formula; symmetry; theory; predicted band gap [eV]
Ag₂F₁₉FeNp₂Sr; Ibam, no. 72; ML-HSE06; 2.4